formula & space group & method & transverse sound velocity [km/s] \\
\hline
tetragonal Li$_6$Ga$_3$Sn$_3$Ir$_8$ & P4/mmm & ML-r²SCAN & 2.34 \\
HfNi4Sn & C2/m & ML-r²SCAN & 2.35 \\
rhombohedral Mn$_2$Ti$_3$Nb(NO$_4$)$_6$ & R3 & ML-r²SCAN+U & 3.01 \\
trigonal Mn$_2$N & P-31m & ML-r²SCAN & 3.65 \\